# A fitted model's guesses for possibly hypothetical materials

[ML-r2SCAN+rVV10] (11-3)-oriented SiZr4O surface in C2/c: work function = 3.53 eV
[ML-r2SCAN+rVV10] amorphous Si0.89Hf0.11O2 (remark: a learned potential made the glass): Young's modulus = 69 GPa
[ML-r2SCAN+rVV10] Ru2Ti6Lu5Se12S2 in R-3: shear modulus = 52 GPa
[ML-r²SCAN] Mn3SiB2 in P42/nmc, (102) surface: work function = 4.68 eV
[ML-r²SCAN] Al3Ti2Ca2Si7 in P4/mmm: formation energy = -0.34 eV per atom
[ML-r2SCAN on a learned potential's paths] CdNi2O4 in R-3m, O migration by the vacancy mechanism, path: the easiest: migration barrier = 1.10 eV
[an ML model of the study of a defect (r2SCAN+rVV10, against HSE06's band edges)] W3HfCl10 in C2/m, gold substitutional on chlorine (remark: further charges may be stable): defect's formation energy in mid-gap, under the growth that favours it = 2.10 eV
[ML-HSE06 + SOC] Al0.625Ga0.375Sb/In0.25Ga0.75Sb on GaAs(110) (remark: this method failed a lab check): electron barrier from the first layer into the second = 0.03 eV